Estimated by a model fitted to DFT

{"compound": "Pnma PdSi(011) on I4/mmm Bi2O2Te(112)", "method": "ML-predicted r2SCAN+rVV10", "remark": "this method failed a lab check: work of separation", "interfacial work of separation [J/m²]": 1.61}
{"compound": "lithium zinc nitride (110)/SiC₂N₄(100) junction", "method": "ML-predicted r2SCAN+rVV10", "interfacial work of separation [J/m²]": 1.26}
{"compound": "Im-3m Na(100) on P63/mmc Co(10-11)", "method": "ML-predicted r2SCAN+rVV10", "interfacial work of separation [J/m²]": 1.45}
{"compound": "dimolybdenum carbide (010)/barium metasilicate (001) junction", "method": "ML-predicted r2SCAN+rVV10", "remark": "this method failed a lab check: work of separation", "interfacial work of separation [J/m²]": 1.1}
{"compound": "tungsten ditelluride (001)/trinickel diselenide (10-11) junction", "method": "ML-predicted r2SCAN+rVV10", "interfacial work of separation [J/m²]": 0.38}
{"compound": "Bi₄Se₃(0001)/tantalum disulfide (0001) junction", "method": "ML-predicted r2SCAN+rVV10", "interfacial work of separation [J/m²]": 0.48}
{"compound": "NdGa₂(0001)/hexagonal silicon nitride (0001) junction", "method": "ML-predicted r2SCAN+rVV10", "remark": "this method failed a lab check: work of separation", "interfacial work of separation [J/m²]": 3.19}
{"compound": "hafnium diboride (11-20)/barium metasilicate (001) junction", "method": "ML-predicted r2SCAN+rVV10", "remark": "this method failed a lab check: work of separation", "interfacial work of separation [J/m²]": 1.79}
{"compound": "Ir₄Si₅(10-1)/ruthenium aluminide (111) junction", "method": "ML-predicted r2SCAN+rVV10", "interfacial work of separation [J/m²]": 4.59}
{"compound": "Cmc21 Ca3Ti2O7(100) on Pnma MoO3(100)", "method": "ML-predicted r2SCAN+rVV10", "interfacial work of separation [J/m²]": 0.63}
{"compound": "platinum dioxide (100)/bismuth sulfide (100) junction", "method": "ML-predicted r2SCAN+rVV10", "interfacial work of separation [J/m²]": 1.32}
{"compound": "Pm-3n Nb3Ge(110) on Pm-3m BaNbO3(110)", "method": "ML-predicted r2SCAN+rVV10", "interfacial work of separation [J/m²]": 2.11}
{"compound": "LaPt₂(110)/hafnium monosilicide (001) junction", "method": "ML-predicted r2SCAN+rVV10", "interfacial work of separation [J/m²]": 2.98}
{"compound": "tantalum nitride (10-11) [P-6m2]/YCo₅(10-10) junction", "method": "ML-predicted r2SCAN+rVV10", "interfacial work of separation [J/m²]": 4.74}
{"compound": "tantalum(110)/B-ended yttrium diboride (0001) interface", "method": "ML-predicted r2SCAN+rVV10", "remark": "this method has passed no lab check, and failed one on pairs that react", "interfacial work of separation [J/m²]": 6.91}
{"compound": "dicobalt silicide (101)/BaCu₂Se₂(100) junction", "method": "ML-predicted r2SCAN+rVV10", "remark": "this method failed a lab check: work of separation", "interfacial work of separation [J/m²]": 2.47}
{"compound": "ScRh₃(111)/ThIr₅(0001) junction", "method": "ML-predicted r2SCAN+rVV10", "interfacial work of separation [J/m²]": 5.06}
{"compound": "platinum digermanide (010)/copper tantalum selenide (100) junction", "method": "ML-predicted r2SCAN+rVV10", "remark": "this method failed a lab check: work of separation", "interfacial work of separation [J/m²]": 0.76}
{"compound": "ruthenium(10-10)/ScPd₃(110) junction", "method": "ML-predicted r2SCAN+rVV10", "interfacial work of separation [J/m²]": 3.89}
{"compound": "molybdenum(111)/hexagonal zinc sulfide (0001)B junction", "method": "ML-predicted r2SCAN+rVV10", "remark": "this method failed a lab check: work of separation", "interfacial work of separation [J/m²]": 2.34}
{"compound": "tantalum borate (110)/yttrium orthoaluminate (110) junction", "method": "ML-predicted r2SCAN+rVV10", "interfacial work of separation [J/m²]": 1.27}
{"compound": "P63/mmc Ti2AlN(10-10) on F-43m SiC(110)", "method": "ML-predicted r2SCAN+rVV10", "remark": "this method failed a lab check: work of separation", "interfacial work of separation [J/m²]": 2.48}
{"compound": "PaAs₂(001)/titanium(0001) junction", "method": "ML-predicted r2SCAN+rVV10", "interfacial work of separation [J/m²]": 3.14}
{"compound": "CZTSe(100)/strontium oxide (100) junction", "method": "ML-predicted r2SCAN+rVV10", "interfacial work of separation [J/m²]": 0.38}